Estimates for ideal, clean interfaces

[surrogate r²SCAN+rVV10] cubic HoMg(110)/orthorhombic AlGaN2(010) [wurtzite (10-10)] interface (remark: this method failed a lab check: work of separation): work of separation per unit area = 2.77 J m⁻²
[surrogate r²SCAN+rVV10] cubic Cu(110)/orthorhombic BaCeO3(001) interface (remark: this method failed a lab check: work of separation): work of separation per unit area = 1.55 J m⁻²
[surrogate r²SCAN+rVV10] Ni2B(101)–Rh(001) interface (remark: this method has passed no lab check, and failed one on pairs that react): interface separation energy = 4.61 J m⁻²
[surrogate r²SCAN+rVV10] tetragonal TiAl(001)/orthorhombic ZrPtGe(101) interface: work of separation per unit area = 4.42 J m⁻²
[surrogate r²SCAN+rVV10] cubic Ni3Si(100)/hexagonal MgMoN2(0001) interface (remark: this method failed a lab check: work of separation): work of separation per unit area = 2.51 J m⁻²
[surrogate r²SCAN+rVV10] Fm-3m HoN(100) on P42/mnm SnO2(100): work of separation per unit area = 1.06 J m⁻²
[surrogate r²SCAN+rVV10] SrVO3(110)–Al3Sc(111) interface (remark: this method has passed no lab check, and failed one on pairs that react): interface separation energy = 1.64 J m⁻²
[surrogate r²SCAN+rVV10] tetragonal InGaAs2(100) [zincblende (110)]/rhombohedral RbSmS2(0001) interface: work of separation per unit area = 0.21 J m⁻²
[surrogate r²SCAN+rVV10] trigonal Ti2O(01-11)/hexagonal Ru(0001) interface: work of separation per unit area = 4.52 J m⁻²
[surrogate r²SCAN+rVV10] tetragonal CdGeAs2(110)/cubic RuSi(110) interface: work of separation per unit area = 1.9 J m⁻²
[surrogate r²SCAN+rVV10] rhombohedral KLuS2(0001)/monoclinic PrNbO4(22-1) interface: work of separation per unit area = 0.28 J m⁻²
[surrogate r²SCAN+rVV10] tetragonal CuInTe2(001)/tetragonal Sr2ZnN2(001) interface: work of separation per unit area = 0.56 J m⁻²